ML-estimated band gap of CdH5C4N3Cl2 is 3.9 electron-volts at RT. Ba0.05Sr0.95AgSb? ML-estimated bandgap is 0.63 electron volts. Q: What is the ML-estimated band gap E_g of I-42d CuAlS0.59Se1.41?
A: 2.89 eV. The ML-estimated band-gap energy of Ag2InSbTe4 is usually quoted as 0.39 eV.